# A fitted model's guesses for materials that may not exist (not first-principles results)

1. monolayer HfSe2 on RuAl(110): ML-r2SCAN+rVV10 with HSE06 band edges (remark: this method failed a lab check) φBn 0.29 eV
2. monolayer GaSe on HfSiS: ML-r2SCAN+rVV10 with HSE06 band edges (remark: this method failed a lab check) φBn 1.40 eV
3. monolayer GaTe/Pd (111): ML-r2SCAN+rVV10 with HSE06 band edges (remark: this method failed a lab check) φBn 0.97 eV
4. monolayer BiOBr on Au(110): ML-r2SCAN+rVV10 with HSE06 band edges (remark: this method failed a lab check) φBn -0.28 eV
5. monolayer SnSe2/AuAl2 (111): ML-r2SCAN+rVV10 with HSE06 band edges (remark: this method failed a lab check) φBn 0.07 eV
6. monolayer BiOCl/Al (100): ML-r2SCAN+rVV10 with HSE06 band edges (remark: this method failed a lab check) φBn -0.20 eV
7. monolayer MoS2/Tl (10-10): ML-r2SCAN+rVV10 with HSE06 band edges (remark: this method failed a lab check) φBn 0.24 eV
8. monolayer WS2/Tl (10-10): ML-r2SCAN+rVV10 with HSE06 band edges (remark: this method failed a lab check) φBn 0.32 eV
9. monolayer GeSe/Ta2Se: ML-r2SCAN+rVV10 with HSE06 band edges (remark: this method failed a lab check) φBn 0.68 eV
10. monolayer WSSe (S side down)/Os (0001): ML-r2SCAN+rVV10 with HSE06 band edges (remark: this method failed a lab check) φBn 0.65 eV
11. monolayer ZrS2/Ta2Se: ML-r2SCAN+rVV10 with HSE06 band edges (remark: this method failed a lab check) φBn 0.26 eV
12. monolayer SnO/Rh (110): ML-r2SCAN+rVV10 with HSE06 band edges (remark: this method failed a lab check) φBn 2.12 eV
13. monolayer GaTe/NbS2: ML-r2SCAN+rVV10 with HSE06 band edges (remark: this method failed a lab check) φBn 1.80 eV
14. monolayer PbI2/Pd (100): ML-r2SCAN+rVV10 with HSE06 band edges (remark: this method failed a lab check) φBn 1.00 eV
15. monolayer α-In2Se3 (octahedral In down)/Ti2CCl2: ML-r2SCAN+rVV10 with HSE06 band edges (remark: this method failed a lab check) φBn -0.15 eV
16. monolayer phosphorene/Nb2CS2: ML-r2SCAN+rVV10 with HSE06 band edges (remark: this method failed a lab check) φBn 1.31 eV